Surrogate-model predictions

crystal	theory	remark	work of interfacial separation [J m-2]
P63/mmc NiAs(10-10) on R-3 Ba2BiSbO6(11-20)	ML-estimated r2SCAN+rVV10	this method failed a lab check: work of separation	0.85
P6322 Ni3N(0001) on P63/mcm Sc5Ge3(0001)	ML-estimated r2SCAN+rVV10	-	3.94
F-43m VFeSb(100) deposited on P4/nmm AgLaOS(102)	ML-estimated r2SCAN+rVV10	-	1.95
R-3m RbDyO2(0001) on P-3m1 La2O3(0001)	ML-estimated r2SCAN+rVV10	-	0.23